Machine-learning estimates, not calculations

* film of Fm3̄m VH₂(110) on Fm3̄m Rb₂O(111): surrogate r2SCAN+rVV10 (remark: this method failed a lab check: work of separation) work of separation 0.46 J/m²
* film of Pn3̄m Ag₂O(110) on Fddd RuGa₂(111): surrogate r2SCAN+rVV10 work of separation 2.46 J/m²
* P63/mmc CuS(0001) on P63/mmc Li3P(0001): surrogate r2SCAN+rVV10 (remark: this method failed a lab check: work of separation) work of separation 1.29 J/m²
* film of P2₁/m Nb₂Se₃(101̄) on P4/mbm V₃B₂(201): surrogate r2SCAN+rVV10 work of separation 1.85 J/m²
* P42/n Nb3Si(110) on P63/mmc LiO(11-20): surrogate r2SCAN+rVV10 (remark: this method failed a lab check: work of separation) work of separation 6.25 J/m²
* film of Cmcm YSi(010) on Cmcm ZrGe₂(021): surrogate r2SCAN+rVV10 work of separation 2.07 J/m²
* film of Fm3̄m Yb(111) on I4/mcm CoSn₂(101): surrogate r2SCAN+rVV10 work of separation 2.04 J/m²
* Pm-3m TiTc(111) on C2/m Sc2Si2O7(110): surrogate r2SCAN+rVV10 (remark: this method failed a lab check: work of separation) work of separation 1.59 J/m²
* film of I4/mcm TiSb₂(110) on P6₃/mmc Ru(101̄1): surrogate r2SCAN+rVV10 work of separation 3.92 J/m²
* film of P4̄2₁c Pd₄S(100) on Fd3̄m ZnAl₂O₄(111): surrogate r2SCAN+rVV10 (remark: this method failed a lab check: work of separation) work of separation 2.65 J/m²
* film of Pm3̄m Ti₃AlC(110) on P3₂21 SiO₂(101̄1): surrogate r2SCAN+rVV10 (remark: this method failed a lab check: work of separation) work of separation 3.23 J/m²
* Pm-3m ScPt(111) on I4/mmm Pa(110): surrogate r2SCAN+rVV10 work of separation 3.65 J/m²
* film of Fd3̄m NdMg₂(100) on Fd3̄m Fe₃O₄(100): surrogate r2SCAN+rVV10 work of separation 3.1 J/m²
* film of I4/mmm Rb₂CaH₄(001) on R3̄m Bi₂Te₃(0001): surrogate r2SCAN+rVV10 work of separation 0.17 J/m²
* film of P4/mmm FeNi(101) on R3̄m PdCoO₂(011̄5): surrogate r2SCAN+rVV10 work of separation 3.18 J/m²
* Pnma Bi2S3(100) on Pnma LaGaO3(001): surrogate r2SCAN+rVV10 work of separation 0.73 J/m²
* film of P2₁3 ZrOS(110) on I4mm Pb₂ZrTiO₆(100) [perovskite (110)]: surrogate r2SCAN+rVV10 work of separation 1.73 J/m²
* film of Cmcm Nb₂B₃(010) on P6₃mc InN(101̄0): surrogate r2SCAN+rVV10 (remark: this method failed a lab check: work of separation) work of separation 3.16 J/m²
* film of I4/mcm CoSn₂(101) on Im3̄m Cr(100): surrogate r2SCAN+rVV10 work of separation 2.5 J/m²
* film of Pm3̄m LuPd(100) on P4₁2₁2 Ti₅Si₄(001): surrogate r2SCAN+rVV10 work of separation 3.27 J/m²
* film of P4₁32 Nb₃Al₂C(100) on Immm Rb₂PtS₂(001): surrogate r2SCAN+rVV10 (remark: this method failed a lab check: work of separation) work of separation 1.3 J/m²
* film of Pnma TiB(101) on Pnnm InS(100): surrogate r2SCAN+rVV10 (remark: this method failed a lab check: work of separation) work of separation 3.1 J/m²
* Pm-3m CuAu3(111) on I41/amd SrCu2O2(100): surrogate r2SCAN+rVV10 (remark: this method failed a lab check: work of separation) work of separation 1.33 J/m²
* film of Fm3̄m Rh(111) on Fm3̄m RbBr(100): surrogate r2SCAN+rVV10 (remark: this method failed a lab check: work of separation) work of separation 0.51 J/m²